Estimates, from a fitted model

For each compound: ML-estimated Debye temperature θ_D [kelvins]; ML-estimated thermal conductivity [W/mK]; ML-estimated melting point [K]; ML-estimated highest optical mode frequency [cm⁻¹]; ML-estimated linear thermal expansion coefficient [10⁻⁶/K]
GdNb2CuTe7 is 190 1.10 1306 234 13.1
CaGa2Si2 is 400 7.3 1132 358 12.9
La0.25Ce0.75 [Fm-3m, #225] is 130 7.8 885 167 6.5
SrSb is 210 1.82 1483 170 16.3
HgRh2S4 is 240 4.01 1443 386 7.4
PrCu1.4In0.6 is 220 10.7 1145 184 15.0
C2PtTi2 [Immm, #71] is 490 16.2 2166 752 8.6
FeTlZr2F11 is 290 1.11 1065 657 12.3
Ca0.99Ba0.01Co1.86As2 is 270 15.1 1429 281 15.8
YbOs2 is 230 10.3 2286 250 8.5
Ag5Te3 is 150 0.61 1059 163 20.2
C2Cl7 is 170 1.86 210 1140 37.9
GaGd3 is 200 6.5 1464 144 12.7
ErGe6Rh6 [P6/mmm] is 380 11.5 1681 312 10.0
Gd3Tm11Mg2In3Ni2 is 200 4.81 1258 212 13.0
Re0.59Mo0.41 is 370 23.6 2627 236 6.6